These calculated values have been blurred a little, so none is exact.

Checked the approximate r2SCAN unrelaxed interfacial separation energy per unit area for the AlSi/hafnium silicate interface (remark: a learned potential made the glass) and got about 2.66 J m-2.
Using approximate r2SCAN, we find that the lowest energy found at a separation of 3.23 Å relative to the nearest-neighbor pair (charge state +1) for the (Cd_Ga + F_N) complex in GaN (gallium nitride) is 0.67 eV.
In the approximate r²SCAN+rVV10 with HSE06 band edges description of a bismuth oxychloride/MoSeTe heterobilayer, the barrier height for electrons going from MoSeTe to BiOCl is about -1.15 eV.
The predicted per-defect segregation energy for the S-doped Cu Σ3(112) GB (substitution at the open site), using approximate r²SCAN (VASP, on a learned potential's structure, cutoff ev: 450, grain ang: 15, mesh ang: 32, relaxed ang: 10), is -0.11 eV.
The approximate HSE06 functional places the E_CBM - E(0/2-) for the (H_i + H_i) complex in monoclinic zirconium dioxide (P21/c, monoclinic) at about 0.5 eV.
Next is Nb2CS2/1L-GeSe, where approximate r²SCAN+rVV10 puts the unrelaxed separation energy per unit area at about 0.1 J m-2.
The approximate r²SCAN+rVV10 with HSE06 band edges functional places the barrier height for holes going from AgInTe2 to MoTe2 for the silver indium telluride (110) [I-42d]/molybdenum ditelluride (0001) [P63/mmc] interface at about 0.34 eV.
What does approximate HSE06 give for the migration barrier in all three dimensions of migration of the Ga interstitial in Y3Al5O12 (YAG) (Ia-3d, cubic, garnet, singly positive)? about 0.48 eV.
If approximate r2SCAN is used for vacancy-mediated S diffusion on the Si sublattice in SiC (silicon carbide) (P63mc, hexagonal, 4H, doubly negative), the resulting 3D migration energy Em (upper bound) is 5.7 eV.
System: the (Sb_Si + H_i) complex in Si (silicon); functional: approximate HSE06; E_bind (> 0 is attractive) for (Sb_Si-H_i) (q = 0) formed from Sb_Si (q = +1) + H_i (q = -1): about 0.9 eV.
Approximate r2SCAN ΔE_seg (GaN bulk → interface) for F as an interstitial at the interface of In0.25Ga0.75N on GaN(0001) (0.95×10¹⁴ per cm²): about -0.5 eV.
Here the barrier height for electrons going from In0.5Al0.5As0.5P0.5 to InP for the In0.5Al0.5As0.5P0.5/indium phosphide interface (substrate: InP(110)) is given by approximate HSE06 with spin–orbit coupling as about -0.49 eV.
Entry for the (Mg_Zr + Ti_Zr) complex in monoclinic zirconium dioxide (P21/c, monoclinic): approximate HSE06 metastable E_CBM - E(0/-) = about 3.34 eV.
Based on approximate r²SCAN with HSE06 band edges, the electron injection barrier for Ca on BP(001) (remark: this method failed a lab check: a barrier's change between two contacts on one III–V crystal; this method failed a lab check: a barrier's change between two nitrides or other such compounds on Si or Ge) is estimated at 0.5 eV.
